Task: estimate the ML-r²SCAN and r²SCAN+rVV10 result for Ag2TeSe2S (C2/c).
Answer: static permittivity 22

Q: What does ML-r²SCAN and r²SCAN+rVV10 give for Cs2TeBr6 (Fm-3m, cubic)?
A: The static permittivity is 7.